Surrogate-model predictions

{"formula": "CaF2", "sg": "Fm-3m", "case": "Sc on Ca's site next to interstitial Cr", "xc": "ML-HSE06 hybrid DFT", "E_bind for (Sc_Ca–Cr_i)^3+ formed from Sc_Ca^+ + Cr_i^2+ (positive = bound) [eV]": -0.65}
{"formula": "antiferrodistortive O3SrTi", "case": "yttrium–carbon complex (Y_Sr–C_i)", "xc": "estimated HSE06 hybrid DFT", "E_bind for Fermi level at the host's own trapped hole's level (positive = bound) [eV]": 0.19}
{"formula": "TeZn", "case": "diffusion of zinc-site magnesium via zinc vacancies, q = -2", "xc": "surrogate HSE06 hybrid DFT", "migration barrier [eV]": 1.28}
{"formula": "Si", "case": "copper–manganese complex (Cu_i–Mn_i)", "xc": "surrogate HSE06 hybrid DFT", "remark": "shallow levels aren't counted", "(0/+) defect level above the top of the valence band [eV]": 0.7}
{"formula": "bixbyite In2O3", "sg": "Ia-3", "case": "vacancy of In next to interstitial Mn", "xc": "ML-predicted HSE06 hybrid DFT", "E_bind for (V_In–Mn_i)^2+ formed from V_In^0 + Mn_i^2+ (positive = bound) [eV]": 3.64}
{"formula": "GaInO4Zn", "sg": "P2/m, No. 10", "case": "gallium–strontium complex (Ga_O–Sr_Zn), long-range-ordered alloy", "xc": "ML-predicted HSE06 hybrid DFT", "E_bind for (Ga_O–Sr_Zn)^0 formed from Ga_O^0 + Sr_Zn^0 (positive = bound) [eV]": 0.51}
{"formula": "monoclinic HfO2", "case": "rhenium–copper complex (Re_Hf–Cu_i)", "xc": "ML-estimated HSE06 hybrid DFT", "E_bind for (Re_Hf–Cu_i)^+ formed from Re_Hf^0 + Cu_i^+ (positive = bound) [eV]": 0.54}
{"formula": "zinc-blende GaAs", "sg": "F-43m", "case": "O on As's site next to Zr on Ga's site", "xc": "ML-HSE06 hybrid DFT", "E_bind for (O_As–Zr_Ga)^0 formed from O_As^- + Zr_Ga^+ (positive = bound) [eV]": 1.18}
{"formula": "bixbyite O3Y2", "case": "diffusion of oxygen-site sulfur via oxygen vacancies, q = 0", "xc": "surrogate r2SCAN meta-GGA", "migration barrier [eV]": 2.81}
{"formula": "m-O2Zr", "case": "germanium–phosphorus complex (Ge_Zr–P_O)", "xc": "surrogate HSE06 hybrid DFT", "E_bind for (Ge_Zr–P_O)^- formed from Ge_Zr^0 + P_O^- (positive = bound) [eV]": 1.53}
{"formula": "MgO", "case": "beryllium–fluorine complex (Be_Mg–F_O)", "xc": "ML-HSE06 hybrid DFT", "E_bind for (Be_Mg–F_O)^0 formed from Be_Mg^- + F_O^+ (positive = bound) [eV]": 1.11}
{"formula": "HfO4Zr", "sg": "Pc, No. 7", "case": "tantalum–tantalum complex (Ta_Hf–Ta_Hf), long-range-ordered alloy", "xc": "estimated HSE06 hybrid DFT", "E_bind for (Ta_Hf–Ta_Hf)^+ formed from Ta_Hf^0 + Ta_Hf^+ (positive = bound) [eV]": 0.16}
{"formula": "2H-S2W", "case": "potassium–nitrogen complex (K_i–N_i)", "xc": "ML-estimated HSE06 hybrid DFT", "E_bind for Fermi level at the valence band maximum (positive = bound) [eV]": -0.03}
{"formula": "AlN", "case": "indium–tin complex (In_Al–Sn_Al)", "xc": "ML-estimated HSE06 hybrid DFT", "E_bind for (In_Al–Sn_Al)^+ formed from In_Al^0 + Sn_Al^+ (positive = bound) [eV]": -0.04}
{"formula": "zincblende GeSi", "case": "gallium–carbon complex (Ga_Si–C_i), long-range-ordered alloy", "xc": "ML-predicted HSE06 hybrid DFT", "remark": "shallow levels aren't counted", "(0/+) defect level above the top of the valence band [eV]": 0}
{"formula": "rutile SnO2", "sg": "P42/mnm", "case": "Li on Sn's site next to Te on O's site", "xc": "surrogate HSE06 hybrid DFT", "remark": "shallow levels aren't counted", "(-/+) defect level below the bottom of the conduction band [eV]": 0.91}
{"formula": "monoclinic Ga2O3", "case": "oxygen–manganese complex (O_Ga–Mn_i)", "xc": "surrogate HSE06 hybrid DFT", "E_bind for (O_Ga–Mn_i)^3+ formed from O_Ga^+ + Mn_i^2+ (positive = bound) [eV]": 1.03}
{"formula": "HfO4Si", "sg": "I41/amd, No. 141", "case": "carbon–scandium complex (C_Hf–Sc_Si)", "xc": "estimated HSE06 hybrid DFT", "E_bind for (C_Hf–Sc_Si)^4- formed from C_Hf^3- + Sc_Si^- (positive = bound) [eV]": 0.05}
{"formula": "rutile TiO2", "sg": "P42/mnm", "case": "N on O's site next to interstitial Cr", "xc": "surrogate HSE06 hybrid DFT", "remark": "shallow levels aren't counted", "(7+/8+) defect level above the top of the valence band [eV]": 1.1}
{"formula": "SeZn", "case": "sulfur interstitial migration, q = 0", "xc": "ML-predicted r2SCAN meta-GGA", "migration barrier [eV]": 0.61}
{"formula": "corundum Al2O3", "case": "scandium interstitial migration, q = +3", "xc": "ML-estimated HSE06 hybrid DFT", "migration barrier [eV]": 3.55}
{"formula": "Ge", "case": "gallium–beryllium complex (Ga_Ge–Be_i)", "xc": "ML-estimated HSE06 hybrid DFT", "remark": "shallow levels aren't counted", "(-/+) defect level above the top of the valence band [eV]": 0.7}
{"formula": "InP", "case": "lanthanum–sulfur complex (La_In–S_P)", "xc": "surrogate HSE06 hybrid DFT", "E_bind for (La_In–S_P)^+ formed from La_In^0 + S_P^+ (positive = bound) [eV]": 0.15}
{"formula": "C", "sg": "Fd-3m", "case": "Ba on C's site next to Be on C's site", "xc": "ML-estimated HSE06 hybrid DFT", "remark": "shallow levels aren't counted", "(2-/-) defect level above the top of the valence band [eV]": 3.63}